Machine-learning estimates for real and hypothetical materials (not first-principles results).

Compound & Symmetry & Case & Functional & Remark & Result \\
\hline
a-Bi0.37Zr0.37Si0.26O1.815 & - & - & ML-r2SCAN+rVV10 & a learned potential made the glass & mass density ρ_m 6.0 g/cm^3 \\
BaCu2HfTe4 & I222 & - & ML-r2SCAN+rVV10 & - & electron band mass 0.7 m0 \\
Sc5Te2Pd3Se8 & #156 & - & ML-r2SCAN+rVV10 & - & K_0 55 GPa \\
a-AlOxNy (N/(N+O) = 0.29) & - & - & ML-r²SCAN & a learned potential made the glass & DC dielectric constant 9 \\
mercury indium telluride Hg2In2Te5 & #164 & - & ML-r2SCAN+rVV10 & - & electron band mass 0.12 m0 \\
single-layer BiOBr/IrO2(110) interface & - & - & ML-r2SCAN+rVV10 with HSE06 band edges & this method failed a lab check & Φ_Bn 0.1 eV \\
La3CoSr2O8 & P4mm & - & ML-r²SCAN & - & K_0 122 GPa \\
Ge(100) with a PtTe2(0001) overlayer, lattice match 2 & - & - & ML-r2SCAN+rVV10 & this method failed a lab check & W_sep 0.8 J m⁻² \\
magnesium indium scandium fluoride MgInScF6 & #149 & (2-1-14) slab, from the bulk band edges & ML-HSE06 & - & ionization potential (IP) 7.0 eV \\
K2Na3SiP3 & #62 & - & ML-r2SCAN and r2SCAN+rVV10 & - & total (electronic + ionic) dielectric constant 10 \\
C18H13BrO & P-1 & - & ML-HSE06 & - & predicted band gap 3.3 eV \\
lanthanum yttrium molybdenum oxide La2Y2Mo3O12 & #5 & - & ML-r2SCAN+U & - & formation energy from the elements -3.0 eV/atom \\
CdS(0001) contacted by RuGa & - & - & ML-r2SCAN with HSE06 band edges & this method failed a lab check & Φ_Bn 0.2 eV \\
H3PbCN3O3 & #131 & - & ML-r²SCAN & - & ε_∞ 3.5 \\
intermetallic Nb4V8Mo39 & #146 & - & ML-r²SCAN & - & predicted band gap 0.0 eV \\
Mg8Se7S & P-1 & S and Se on each other's sites, charge: 0 & ML-r2SCAN+rVV10 & - & antisite pair formation energy (nearby sites) -0.1 eV \\
SiGe(110) contacted by Hf5Ge3 & - & - & ML-r2SCAN with HSE06 band edges & this method failed a lab check & Φ_Bn 0.6 eV \\
barium copper tin sulfide BaCu2SnS4 & #5 & S vacancy & ML-r2SCAN with HSE06 band edges & further charges may be stable & acceptor level (-/0) above E_v 1.7 eV \\
a-Te0.45La0.26Bi0.19W0.1O1.875 & - & - & ML-r2SCAN+rVV10 & a learned potential made the glass & mass density ρ_m 6.3 g/cm^3 \\
TaSe(PSe4) & C2 & - & ML-r²SCAN & without LO-TO splitting & highest Γ-point phonon frequency 475 1/cm \\
PbCO3 & #154 & O vacancy & ML-HSE06 & further charges may be stable & donor level (0/+) above E_v 2.3 eV \\
Al0.4375Ga0.5625As0.9375Sb0.0625/AlAs0.0625Sb0.9375 on AlP0.875Sb0.125(001) & - & - & ML-HSE06+SOC & this method failed a lab check & valence band offset (Al0.4375Ga0.5625As0.9375Sb0.0625 relative to AlAs0.0625Sb0.9375) -0.8 eV \\
AlN(0001) contacted by ZrSi2 & - & - & ML-r2SCAN with HSE06 band edges & this method failed a lab check & Φ_Bn 2.5 eV \\
Cd2OSe & #122 & Er-on-Cd substitution, at the allowed chemical potentials that minimize its formation energy & ML-r2SCAN with HSE06 band edges & further charges may be stable & formation energy (E_F = E_g/2) 0.6 eV \\